All results below come from a machine-learned surrogate that estimates what the named method would give; none is a calculation or measurement. Some random noise has been added.

Turning to nitrogen at an interstitial site at the plane of contact between LaGa2 and silicon(110) (remark: an idealized interface), the ML-r2SCAN interface segregation energy amounts to about -2.6 eV.
Here the segregation energy (negative when the best interface site is more stable than a site inside the semiconductor) for tantalum at an interstitial site at the vanadium disilicide/silicon(110) interface (remark: an idealized interface) is given by ML-r2SCAN as -1.4 eV.
Result for an extra hafnium atom between lattice sites placed at the Al0.6Si0.4O1.7-on-silicon(001) interface (remark: an idealized interface; a learned potential made the glass), ML-r2SCAN level, segregation energy per dopant atom: -0.19 eV.
ML-r2SCAN puts the segregation energy (best interface site versus semiconductor bulk, negative values favour pile-up) for magnesium at a site normally held by Si at the Pd5B2/silicon(001) interface (remark: an idealized interface) at about -3.46 eV.
For bismuth at a site normally held by Si at the CaPb3/silicon(001) interface (remark: an idealized interface), the best-site segregation energy at the ML-r2SCAN level of theory is -1.9 eV.
For rhodium germanide on germanium(001) with substitutional nitrogen at the interface (remark: an idealized interface), the segregation energy (best interface site versus semiconductor bulk, negative values favour pile-up) expected from ML-r2SCAN is about -1.0 eV.
